Values estimated by a neural network for materials that may not exist.

compound & symmetry & method & absorption of a small sphere in water (700 to 1350 nm) [μm²/μm³] \\
\hline
Dy6GaTe2 & P-62m & ML-r2SCAN+rVV10 & 5.6 \\
La₂Se & #164 & ML-r2SCAN+rVV10 & 7.3 \\